amorphous nickel-iron-niobium (41 at.% Ni, 31 at.% Fe and 28 at.% Nb) | ML-r2SCAN (remark: a learned potential made the glass; the modulus is about 15% above a fully relaxed glass's) | Young's modulus 135 GPa